Crystal	Space group	System	Theory	Remark	Result
Be(10-11)/ZrSe2(0001)	-	-	ML-r2SCAN+rVV10 with HSE06 band edges	this method failed a lab check	electron injection barrier 0.17 eV
V3Mn5	Cmmm	(110) surface	ML-DFT-r2SCAN	-	workfunction 4.12 eV
Sn3Zr4TiO16	I-4m2	-	ML-DFT-r2SCAN	-	static dielectric constant 31.6
SnGe5Si	R-3m	(10-14) surface	ML-RPBE	-	ΔE_H (RPBE) -0.29 eV